Estimated by a model fitted to DFT

Pd4Se (001) (P-421c) on TaSi2 (10-11) (P6422) by surrogate r²SCAN+rVV10 -> work of separation 4.37 J/m²
TaB2 (10-11) (P6/mmm) on CrO2 (110) (P42/mnm) by surrogate r²SCAN+rVV10 -> work of separation 1.94 J/m²
Nb5Se4 (100) (I4/m) on BaTe (100) (Fm-3m) by surrogate r²SCAN+rVV10 (remark: this method failed a lab check: work of separation) -> work of separation 0.22 J/m²
NdS (100) (Fm-3m) on Ag (110) (Fm-3m) by surrogate r²SCAN+rVV10 -> work of separation 1.32 J/m²
Ga (010) coating on B-ended rhenium diboride-type ReB2 (0001) by surrogate r²SCAN+rVV10 (remark: this method has passed no lab check, and failed one on pairs that react) -> work of separation 1.67 J/m²
YSi2 (11-20) (P6/mmm) on V3Ge (100) (Pm-3n) by surrogate r²SCAN+rVV10 -> work of separation 2.95 J/m²
Tc (10-10) (P63/mmc) on Ta4AlC3 (0001) (P63/mmc) by surrogate r²SCAN+rVV10 -> work of separation 5.4 J/m²
TiSi2 (001) (Fddd) on PtF4 (010) (Fdd2) by surrogate r²SCAN+rVV10 (remark: this method failed a lab check: work of separation) -> work of separation 4.15 J/m²
PrHg (110) (Pm-3m) on NaCl (110) (Fm-3m) by surrogate r²SCAN+rVV10 (remark: this method failed a lab check: work of separation) -> work of separation 0.79 J/m²
C (0001) (P63/mmc) on NbN (100) (Fm-3m) by surrogate r²SCAN+rVV10 -> work of separation 0.6 J/m²
R-3m Ti5Al2C3(0001) on R-3m CuRhO2(11-20) by surrogate r²SCAN+rVV10 (remark: this method failed a lab check: work of separation) -> work of separation 5.02 J/m²
I41/amd YSi2(001) on Cmcm BaZnOS(010) by surrogate r²SCAN+rVV10 (remark: this method failed a lab check: work of separation) -> work of separation 0.64 J/m²
CdS (110) (F-43m) on LiH (100) (Fm-3m) by surrogate r²SCAN+rVV10 -> work of separation 0.44 J/m²
Ni3Si (111) (Pm-3m) on LaRh2 (111) (Fd-3m) by surrogate r²SCAN+rVV10 -> work of separation 2.93 J/m²
Ti2O (0001) (P-3m1) on YNi2 (111) (Fd-3m) by surrogate r²SCAN+rVV10 -> work of separation 3.57 J/m²
HfRu (110) (Pm-3m) on PbTe (100) (Fm-3m) by surrogate r²SCAN+rVV10 (remark: this method failed a lab check: work of separation) -> work of separation 1.84 J/m²
LaMg (110) (Pm-3m) on ScPt (110) (Pm-3m) by surrogate r²SCAN+rVV10 -> work of separation 2.01 J/m²
NdSb (100) (Fm-3m) on ThRh3 (100) (Pm-3m) by surrogate r²SCAN+rVV10 -> work of separation 2.99 J/m²
LaScO3 (001) (Pnma) on PbBi2S4 (001) (Pnma) by surrogate r²SCAN+rVV10 -> work of separation 0.92 J/m²
P63/mmc Co(0001) on Pnma SrCaSn(001) by surrogate r²SCAN+rVV10 (remark: this method failed a lab check: work of separation) -> work of separation 1.96 J/m²
Fd-3m Si(111) on Fm-3m PbSe(111) by surrogate r²SCAN+rVV10 -> work of separation 0.89 J/m²
Fm-3m Pd(100) on Fm-3m RbCl(110) by surrogate r²SCAN+rVV10 (remark: this method failed a lab check: work of separation) -> work of separation 0.61 J/m²
AuSn (0001) (P63/mmc) on BAs (111)B (F-43m) by surrogate r²SCAN+rVV10 (remark: this method failed a lab check: work of separation) -> work of separation 1.36 J/m²
Fm-3m Co2FeSi(110) on Immm Li2PdO2(001) by surrogate r²SCAN+rVV10 (remark: this method failed a lab check: work of separation) -> work of separation 1.13 J/m²